Surrogate-model predictions

surrogate hybrid DFT (HSE06) predicts that a tin-for-germanium substitution neighboring an aluminum-for-germanium substitution in argutite (GeO₂) has a binding energy for Fermi energy at mid-gap (positive = bound) of -0.01 eV.